formula  symmetry  system  theory  remark  result
Au₇Hf  P4/mmm  (001) face  ML-r2SCAN  -  work function 4.87 eV
AlAs0.3125Sb0.6875/In0.625Ga0.375As0.125P0.875 on InP(001)  -  -  ML-HSE06 + SOC  this method failed a lab check  hole barrier from the first layer into the second 0.46 eV
bcc Cr  -  Ca as a dilute alloying solute  ML-r2SCAN  -  heat of solution from its element 3.74 eV
Hg2InVO6  Fm-3m  -  ML-r2SCAN  -  hole mass 1.75 m_e
Sn₂GaFe₃  P6/mmm  -  ML-r²SCAN, quasi-harmonic to first order  -  mean linear thermal expansion at 300 K by r2SCAN 12.1 10⁻⁶/K
Ni₁₅VSb₄  P4/mmm  -  ML-r2SCAN  -  predicted band gap 0.00 eV
ZnSe  F4̄3m  arsenic substituting for selenium  ML-r²SCAN with HSE06 band edges  further charges may be stable  transition level above valence band (+1/0) 0.19 eV
LiCoMn3O8  P213  -  ML-r²SCAN+U  -  formation energy -1.80 eV per atom
Fe(110)/1L ZrNCl contact  -  -  ML-r²SCAN+rVV10 with HSE06 band edges  this method failed a lab check  electron barrier 0.07 eV
Np17S47  P2/m  -  ML-r²SCAN+U  -  shear modulus 26.1 GPa
crystalline W₃Ni gate electrode on a-ZrO₂  -  -  ML-r2SCAN  a learned potential made the glass  unrelaxed work of separation 3.15 J/m²
Sn₆PtFeBi  P3̄1c  -  ML-r²SCAN+U  without LO-TO splitting  highest zone-center phonon 196 cm⁻¹
cubic In₂O₃(110)/cubic Rb₂PbCl₆(110)  -  -  ML-r²SCAN+rVV10  this method failed a lab check  work of separation 0.52 J/m²
LaSiBO5  P31  Si vacancy  ML-HSE06  further charges may be stable  transition level above valence band (0/-1) 2.25 eV
YTi6Co3Ge7  P1  (010) surface  ML-r2SCAN  -  adsorption energy of OH by r2SCAN -2.08 eV
Na₀.₅Ag₀.₅Ta₀.₅Nb₀.₅O₃/LaAlO₃ heterojunction (substrate: NdScO₃(001))  -  -  an ML model of a dielectric-dependent hybrid + SOC  this method failed a lab check  electron barrier from the first layer into the second 1.82 eV
Ca3Nb4O12F2  R-3m  -  ML-HSE06  -  electronic permittivity 4.26
In₁₂ErRb₃Te₇As₁₀  Cm  (010) face, from the bulk band edges  ML-r2SCAN  4f levels left out  ionization energy 4.63 eV
glassy Si₂₉.₂Zr₆O₅₃.₈N₁₁  -  -  ML-r²SCAN+rVV10  a learned potential made the glass  Young's modulus 91 GPa
MgMn2Ni3Se6  P-1  -  ML-r²SCAN+rVV10  -  formation energy -0.67 eV per atom
NiMn₂Ti₃P₆O₂₄  R3  -  ML-r²SCAN+U  -  shear modulus 60 GPa
Sr2MnFe3  R-3m  (01-15) surface  ML-r2SCAN  -  work function 2.65 eV
NaPrSe₂O₈  P1̄  nitrogen substituting for oxygen  ML-HSE06  further charges may be stable; 4f levels left out  transition level above valence band (+1/0) 2.95 eV
HfLiCsS₃  Cmcm  -  ML-r2SCAN  -  electronic permittivity by r2SCAN 5.10
YPr₂Na₃O₆  P1̄  Pr_Na + Na_Pr antisite pair, charge: 0  ML-r²SCAN+rVV10  -  energy to exchange two nearby atoms 0.95 eV
glassy Ge-Sr-O (cation ratio Ge:Sr = 81:19)  -  -  ML-r²SCAN+rVV10  a learned potential made the glass  Young's modulus 57 GPa
InPdRuSc  F4̄3m  (110) face  ML-r2SCAN  -  work function 4.21 eV
WV₂Sc₂N₆  C2/m  -  ML-PBEsol  -  bulk modulus 248 GPa
PtY₂Si₂  P4/mbm  (111) face  ML-r2SCAN  -  surface energy 1.42 J/m²
Sn₄AgSe₅  I4/m  -  ML-r²SCAN+rVV10  -  plasma frequency 3.19 eV
amorphous Ti26Ta24Cr24Nb26  -  -  ML-r2SCAN  a learned potential made the glass  formation energy 0.26 eV/atom
Y3Zr9Pt9Au3Sb16  R3m  (11-20) surface  ML-r2SCAN  -  ionization energy 4.32 eV